Surrogate-model predictions

| Crystal | Case | Method | Binding energy E_b (Fermi energy at mid-gap, > 0 is attractive) [eV] |
|---|---|---|---|
| β-trisilicon tetranitride | Sn–H complex (Sn_Si–Hᵢ) | ML-hybrid DFT (HSE06) | 0.14 |